Estimates, from a fitted model

Key facts about GaSiTe$_3$
• ML-estimated transverse sound speed: 1.55 km/s